Predictions of a model fitted to DFT for known or invented materials:

With ML-r²SCAN, we obtain for the V(O)^{0} defect in Na3Ca(CO3)(PO4) (P2_1/m, monoclinic) (O-rich) a defect formation energy of 4.7 eV. Calculations on RuPb on amorphous HfSiO4 with ML-r²SCAN (remark: a learned potential made the glass) yield a unrelaxed work of separation of 0.1 J/m². With ML-r2SCAN+rVV10, we obtain for Zr2PN (P6_3/mmc, hexagonal) a plasma frequency of 2.9 eV. Calculations on Mn10Ge7 (P-31m, trigonal) with ML-r²SCAN yield a plasma frequency of 2.7 eV.